Predictions of a model fitted to DFT for materials that may not exist (not simulated directly):

With ML-r2SCAN+U+rVV10, we obtain for Sn$_7$Sb$_{10}$S$_{18}$Cl$_8$ in P-1, #2 a 13 component of the elastic stiffness tensor in Voigt notation of 14 GPa.